# Output of a DFT surrogate for possibly hypothetical materials (not simulated directly)

Formula	Symmetry	Functional	Result
hexagonal Co5MnGe3	P63/mcm, No. 193	ML-r²SCAN	mean linear CTE at 300 K 15.2 10⁻⁶/K
orthorhombic YBiO3	Pna21, No. 33	ML-r²SCAN	mean linear CTE at 300 K 6.9 10⁻⁶/K
orthorhombic Ir2As	Pnma, No. 62	ML-r²SCAN	mean linear CTE at 300 K 9.0 10⁻⁶/K
tetragonal TiAlLaSrO6	P4mm, No. 99	ML-r2SCAN, quasi-harmonic to first order	direction-averaged linear expansion coefficient α_L(300 K) computed with the r2SCAN functional 8.9 10⁻⁶/K
trigonal TiZrCN4	P-3, No. 147	ML-r²SCAN	mean linear CTE at 300 K 6.5 10⁻⁶/K
tetragonal Cu13Ag3	P4/mmm, No. 123	ML-r2SCAN, quasi-harmonic to first order	direction-averaged linear expansion coefficient α_L(300 K) computed with the r2SCAN functional 16.4 10⁻⁶/K
trigonal Bi4Sn4ZnMnPr4	P3m1, No. 156	ML-r2SCAN+rVV10	mean linear CTE at 300 K 11.8 10⁻⁶/K
Cu2YSiO4	Pmn21	ML-r2SCAN+rVV10, quasi-harmonic to first order	direction-averaged linear expansion coefficient α_L(300 K) computed with the r2SCAN functional 8.4 10⁻⁶/K